Estimates, from a fitted model

For each compound: ML-estimated incompressibility [GPa]; ML-estimated Debye temperature [K]
EuZnP | 56 289
NiIr2Se3.88S0.12 | 92 218
PbV(GeO3)2 | 102 378
NdFeAsO0.84F0.16 | 97 314
ZrEr2 | 54 207
FeAs2O4 | 47.0 306
dicalcium iron hexahydride | 62 585
Sr2Ta2Pb2Mo2O15 | 85 325